# Machine-learning estimates for real and hypothetical materials (not calculations)

According to ML-r2SCAN, quasi-harmonic to first order, LaOs4P12 (No. 204) has an αV/3 at 300 K (r2SCAN) of 6.2 ppm/K.

At the ML-r2SCAN+rVV10 level, Pt(001) on Y2O3(110) (bixbyite structure) (remark: this method failed a lab check) shows a work of separation (WoS) of 1.76 J m-2.